MgCa3Ni (Pm-3m) by ML-DFT-r2SCAN → cohesive energy 2.5 eV/atom
La3Au7Ga4 intermetallic (C2/m, monoclinic) by ML-DFT-r2SCAN → cohesive energy 4.1 eV/atom
silver calcium chloride (AgCaCl3) (Cmcm, orthorhombic) by ML-r2SCAN+rVV10 → cohesive energy 3.8 eV/atom
yttrium lutetium cadmium oxide (YLu3Cd2O8) (P-62c, hexagonal) by ML-DFT-r2SCAN → cohesive energy 6.0 eV/atom
AgCo3Cu2La3Ni (Fmm2, orthorhombic) by ML-DFT-r2SCAN → cohesive energy 4.2 eV/atom
CaIr3InAl2 (P4/nmm) by ML-r2SCAN+rVV10 → cohesive energy 5.7 eV/atom
Cu4GeLi3Mn4Si4 (P-43m, cubic) by ML-DFT-r2SCAN → cohesive energy 3.7 eV/atom
ScPb4S5 (Immm) by ML-r2SCAN+rVV10 → cohesive energy 4.1 eV/atom